ML estimates for real and hypothetical materials:

We ran ML-r2SCAN+D3 on amorphous germanium-silicon-antimony (74 at.% Ge, 19 at.% Si and 7 at.% Sb) (remark: a learned potential made the glass) and found that its formation energy is -0.17 eV/atom.
When Mg3NiF10 (P21/m) (at 300 K) is calculated with ML-r2SCAN+U, the isotopically pure lattice thermal conductivity is 4.9 W/(m K).
When PtBi in contact with SiGe(001) is calculated with ML-DFT-r2SCAN, the interface energy is 0.07 J/m².
When the Al0.1875Ga0.8125As–Si0.3125Ge0.6875 heterointerface, coherently strained to (001)-oriented GaAs is calculated with ML-HSE06 + SOC (remark: this method failed a lab check), the electron barrier from the first layer into the second is -0.16 eV.
When rhombohedral Rb3AuSe2 (R-3c, no. 167) (temperature: 300 K) is calculated with ML-r2SCAN+rVV10, the isotopically pure lattice thermal conductivity is 0.88 W/(m K).
When CaCoSi2O6 (C2/c) is calculated with ML-DFT-HSE06, the estimated band gap is 4.69 eV.
When monolayer arsenene on Os(10-10) is calculated with ML-r2SCAN+rVV10 with HSE06 band edges (remark: this method failed a lab check), the electron barrier is 0.99 eV.
When B2Ca2O5 on a 4H-SiC substrate is calculated with ML-r2SCAN with hybrid band edges (remark: a learned potential made the glass; this method failed a lab check), the electron barrier is 1.02 eV.
When LaCuRe2Ni4O15 (Cmm2) is calculated with ML-DFT-HSE06, the estimated band gap is 1.03 eV.
We ran an ML model of a dielectric-dependent hybrid + SOC on the Ba0.5Pb0.5ZrO3–LaScO3 heterointerface, coherently strained to (001)-oriented KTa0.25Nb0.75O3 (remark: this method failed a lab check) and found that its hole barrier from the first layer into the second is 0.60 eV.
When amorphous germanium-boron-nitrogen (8 at.% Ge, 24 at.% B and 68 at.% N) is calculated with ML-DFT-r2SCAN (remark: a learned potential made the glass), the formation energy is -0.63 eV/atom.
When monoclinic Ga2Ge2O7 (P2_1/c, no. 14) is calculated with ML-DFT-r2SCAN, the static permittivity is 9.4.